Ba4Lu6O13 (Iba2) was studied in ML-HSE06, where its ε∞ equals 3.64.
Within ML-r2SCAN and r2SCAN+rVV10, As3Mg2Zn2 (C2/m) is found to have an ε∞ of 13.1.
MnO3Rh (P63/mmc) was studied in ML-HSE06, where its ε∞ equals 8.6.
Li7O29Si9Ta3 (P-1) was studied in ML-HSE06, where its ε∞ equals 2.77.
Within ML-HSE06, Ba3F12Mg2Sr (I4/mmm) is found to have an ε∞ of 2.20.
Within ML-r2SCAN, Ba5CaTe6 (C2/m) is found to have a high-frequency dielectric constant ε∞ (r2SCAN) of 5.44.
Within ML-r2SCAN, CaLaO6SbSr (Pc) is found to have an ε∞ of 3.81.
Sr4Cu7AgTe8 (P-3m1) was studied in ML-r2SCAN, where its high-frequency dielectric constant ε∞ (r2SCAN) equals 9.2.
Within ML-HSE06, Hf2O6RbY (P2/m) is found to have an ε∞ of 3.30.
Within ML-r2SCAN and HSE06, BaSrTi2O6 (R3m) is found to have an ε∞ of 5.01.
Within ML-HSE06, CaMgN2Zn (I4mm) is found to have an ε∞ of 5.48.
CeYO3 (P3) was studied in ML-r2SCANh, where its ε∞ equals 4.10.
Within ML-r2SCAN, LaO6PdSb (P312) is found to have an ε∞ of 4.98.
Within ML-r2SCAN, BeNb2O6 (C2/m) is found to have an ε∞ of 4.59.
Al2GaO6Y (R3m) was studied in ML-r2SCAN, where its ε∞ equals 3.57.
lithium potassium sulfate (KLiSO4) (P31c) was studied in ML-r2SCAN, where its ε∞ equals 2.17.